All values below are estimates from a machine-learned model of what the named method would give, not calculations or measurements. Some random noise has been added.

System: an interface between Cu (fcc) and Si (110) containing the Ta_i defect (remark: an idealized interface); functional: ML-predicted r2SCAN; best-site segregation energy (interface minus semiconductor interior): about -2.0 eV.
Note that the ML-predicted r2SCAN best-site segregation energy (interface minus semiconductor interior) for Ta at an interstitial site at the buried interface of amorphous Ga0.9Al0.1O1.5-covered Si (001) (remark: an idealized interface; a learned potential made the glass) is -4.1 eV.
For reference, the ML-predicted r2SCAN best-site segregation energy (interface minus semiconductor interior) for the Sb_Si substitutional defect at the Ti3Au (relaxed from COD 1510314)/Si (001) interface (remark: an idealized interface) is -0.9 eV.
Here the segregation energy (minimum dopant energy over interface sites minus its energy within the semiconductor) for an interstitial Ru atom at the amorphous Al2Hf2O7/Si (001) interface (remark: an idealized interface; a learned potential made the glass) is given by ML-predicted r2SCAN as -0.5 eV.
The short answer is that the ML-predicted r2SCAN interface segregation energy for an interstitial B atom at an interface site in the GdSi2 (ThSi2 type)/Si (001) stack (remark: an idealized interface) is -4.1 eV.
Within ML-predicted r2SCAN, the energy of segregation (dopant at the optimal interface site minus dopant in the semiconductor) for the F interstitial at the interface of SiGe (001) with an overlayer of Tm (hcp) (remark: an idealized interface) comes to -3.0 eV.
With the ML-predicted r2SCAN functional, the segregation energy (dopant energy at the best interface site minus that inside the semiconductor) for a single Co interstitial in the interfacial region of W/Si (001) (remark: an idealized interface) works out to about -2.04 eV.
System: the W interstitial at the buried interface of Lu3Si5-covered Si (111) (remark: an idealized interface); functional: ML-predicted r2SCAN; segregation energy (dopant energy at the best interface site minus that inside the semiconductor): -2.0 eV.
For the B interstitial at the interface that SiGe (110) forms with Mn5Ge3 (remark: an idealized interface), the ML-predicted r2SCAN dopant segregation energy (best interface site relative to the semiconductor interior, negative if the interface is preferred) is -3.9 eV.
We report the ML-predicted r2SCAN segregation energy (best interface site versus semiconductor bulk, negative values favour pile-up) for the Fe_i defect at the interface between Be (hcp) and SiGe (001) (remark: an idealized interface) as -2.8 eV.
